Estimated by a model fitted to DFT

- C2221 Y3TaO7(010) on P2/c GdTaO4(001): estimated r²SCAN+rVV10 work per unit area to separate the interface into two free surfaces 1.7 J/m2
- P6/mmm VB2(10-11) with a P63/mmc Mo2GaC(10-12) overlayer: estimated r²SCAN+rVV10 work per unit area to separate the interface into two free surfaces 2.84 J/m2
- Fm-3m NaI(100) with a P63mc ZnO(10-10) overlayer: estimated r²SCAN+rVV10 work per unit area to separate the interface into two free surfaces 0.51 J/m2
- Cmcm HfGe2(021) with a Fm-3m Ni(111) overlayer: estimated r²SCAN+rVV10 work per unit area to separate the interface into two free surfaces 3 J/m2
- Pm-3m Cu3Au(110) on I4/mmm TiAl3(001): estimated r²SCAN+rVV10 work per unit area to separate the interface into two free surfaces 3.57 J/m2
- Pa-3 RuTe2(110) with a P4/mmm TiAl(001) overlayer: estimated r²SCAN+rVV10 (remark: this method failed a lab check: work of separation) work per unit area to separate the interface into two free surfaces 3.41 J/m2
- I4/mmm Bi2O2Se(101) with a P-3m1 MgBr2(0001) overlayer: estimated r²SCAN+rVV10 work per unit area to separate the interface into two free surfaces 0.25 J/m2
- Fm-3m TbTe(100) with a P63/mmc RhTe(10-10) overlayer: estimated r²SCAN+rVV10 work per unit area to separate the interface into two free surfaces 1.11 J/m2
- P63/mmc Ta3AlC2(0001) with a Pm-3m SrMg(100) overlayer: estimated r²SCAN+rVV10 work per unit area to separate the interface into two free surfaces 2.47 J/m2
- R-3c AlF3(0001) on P63/mmc Sc2O2S(0001): estimated r²SCAN+rVV10 work per unit area to separate the interface into two free surfaces 0.83 J/m2
- Fdd2 Sr3P4(010) with a Fm-3m LaN(100) overlayer: estimated r²SCAN+rVV10 work per unit area to separate the interface into two free surfaces 0.67 J/m2
- Fd-3m LaNi2(110) with a P4/mmm TaRu(101) overlayer: estimated r²SCAN+rVV10 work per unit area to separate the interface into two free surfaces 3.77 J/m2
- Cmcm InI(001) with a Fm-3m NaCl(110) overlayer: estimated r²SCAN+rVV10 work per unit area to separate the interface into two free surfaces 0.29 J/m2
- Fd-3m C(111) on P-3m1 Sm2O2S(0001): estimated r²SCAN+rVV10 work per unit area to separate the interface into two free surfaces 2.25 J/m2
- P63/mmc Ru(0001) with a P6222 TaGe2(10-11) overlayer: estimated r²SCAN+rVV10 work per unit area to separate the interface into two free surfaces 3.83 J/m2
- P-43m Cu3TaTe4(100) with an I-42d CdGeAs2(100) overlayer: estimated r²SCAN+rVV10 work per unit area to separate the interface into two free surfaces 0.71 J/m2
- Pnma BaCl2(001) with a R-3c Al2O3(01-12) overlayer: estimated r²SCAN+rVV10 work per unit area to separate the interface into two free surfaces 0.67 J/m2
- Im-3m W(111) on P6/mmm SrPd5(0001): estimated r²SCAN+rVV10 work per unit area to separate the interface into two free surfaces 4.62 J/m2
- P-6m2 TaN(10-10) on Pnma TiB(001): estimated r²SCAN+rVV10 work per unit area to separate the interface into two free surfaces 2.79 J/m2
- Fm-3m Au(110) with a Fm-3m YSe(100) overlayer: estimated r²SCAN+rVV10 work per unit area to separate the interface into two free surfaces 2 J/m2
- Pm-3m MgAg(100) on R-3c NdAlO3(01-12): estimated r²SCAN+rVV10 (remark: this method failed a lab check: work of separation) work per unit area to separate the interface into two free surfaces 1.15 J/m2
- Pnnm CrB4(101) with a Fm-3m CoSi2(110) overlayer: estimated r²SCAN+rVV10 work per unit area to separate the interface into two free surfaces 3.28 J/m2
- Sn(100)/fluorite-type ThO2(110) stack: estimated r²SCAN+rVV10 (remark: this method failed a lab check: a work of adhesion's change between two substrates) reversible work per unit area to separate the interface into two free surfaces 0.62 J/m2
- Pm-3m ScPd3(111) on P-6m2 WC(11-20): estimated r²SCAN+rVV10 work per unit area to separate the interface into two free surfaces 4.16 J/m2
- P6/mmm YCu5(10-10) with a P4/mmm NbRu(111) overlayer: estimated r²SCAN+rVV10 work per unit area to separate the interface into two free surfaces 3.54 J/m2
- P21/m HfSe3(001) with a Pnma Cr3C2(100) overlayer: estimated r²SCAN+rVV10 (remark: this method failed a lab check: work of separation) work per unit area to separate the interface into two free surfaces 2.45 J/m2
- P63/mmc Ru2B3(10-10) on P63/mmc TaS2(0001): estimated r²SCAN+rVV10 work per unit area to separate the interface into two free surfaces 1.93 J/m2
- P-3m1 SrZn2P2(0001) with a P42/nmc ZrO2(100) overlayer: estimated r²SCAN+rVV10 work per unit area to separate the interface into two free surfaces 1.24 J/m2
- Pm-3m YPd3(110) with a Pbam Ti9Se2(010) overlayer: estimated r²SCAN+rVV10 work per unit area to separate the interface into two free surfaces 2.99 J/m2
- Fm-3m Cu(110) on Pm-3m TiTc(110): estimated r²SCAN+rVV10 work per unit area to separate the interface into two free surfaces 3.85 J/m2
- P63/mmc Lu(10-11) with a Cmcm YGe(001) overlayer: estimated r²SCAN+rVV10 work per unit area to separate the interface into two free surfaces 2.14 J/m2
- In(101)/rock salt-type BaO(001) stack: estimated r²SCAN+rVV10 (remark: this method failed a lab check: a work of adhesion's change between two substrates) reversible work per unit area to separate the interface into two free surfaces 0.74 J/m2